# Neural-network predictions for real and hypothetical materials (not calculations)

Q: What does ML-r2SCAN+rVV10 give for AlTeS3 [P2_1/c] (at 300 K)?
A: The isotopically pure lattice thermal conductivity is 1.4 W m⁻¹ K⁻¹.

Task: estimate the ML-DD-RSH-CAM result for a niobium vacancy (V_{Nb}) in YNbRh2Bi2 [Pmn2_1] (remark: further charges may be stable).
Answer: (+1/0) level relative to the valence band maximum 0.2 eV

Task: estimate the ML-r2SCAN+rVV10 result for Ni3GeS5 [P3m1].
Answer: formation enthalpy -0.4 eV per atom

Task: estimate the ML-r2SCAN+rVV10 result for the ScSi (001) (Cmcm)/AlN (10-10) (P6_3mc) interface (remark: this method failed a lab check).
Answer: work per unit area to separate the interface into two free surfaces 1.9 J/m^2

Q: What does ML-DFT-r2SCAN give for Hf2AlGe [P2_1/m]?
A: The plasma frequency is 4.0 eV.

Task: estimate the ML-DFT-r2SCAN result for Sr2PtGa3 [P6_3/mmc].
Answer: G 39 GPa

Q: What does ML-r2SCAN with HSE06 band edges give for MgB2 on GaN(0001) (remark: this method failed a lab check)?
A: The Schottky barrier Φ_n is 1.3 eV.

Task: estimate the ML-DFT-r2SCAN result for KMg3Al8 [P3m1].
Answer: bulk modulus B_0 57 GPa

Q: What does ML-DFT-r2SCAN give for an isolated Y solute atom in face-centered cubic zinc metal?
A: The solution energy E_sol (elemental solute reference) is -0.7 eV.

Q: What does ML-DFT-r2SCAN give for an isolated Al solute atom in tantalum metal [Pm-3n]?
A: The solution energy E_sol (elemental solute reference) is -0.6 eV.

Q: What does ML-RPBE give for the C3A(11-20) surface [R-3c]?
A: The RPBE-calculated oxygen adsorption energy ΔE_O* is 1.6 eV.

Q: What does ML-DFT-r2SCAN give for amorphous Sb10Ge8Se78Te4 (remark: a learned potential made the glass)?
A: The static dielectric constant ε_0 is 12.

Q: What does ML-DFT-HSE06 give for BaGe7As16 [Cmc2_1]?
A: The predicted band gap E_g is 1.2 eV.

Task: estimate the ML-r2SCAN+rVV10 result for YNbTe [Pnma] (remark: without LO-TO splitting).
Answer: highest phonon wavenumber at q = 0 (without LO–TO splitting) 226 cm-1

Task: estimate the ML-DFT-r2SCAN result for VB on ZnO(0001).
Answer: energy per unit interface area 0.0 J/m^2

Task: estimate the ML-r2SCAN+rVV10 with HSE06 band edges result for CoF2 (100) (P4_2/mnm)/Mg2Sn (110) (Fm-3m).
Answer: valence-band edge of the film above that of the substrate -3.3 eV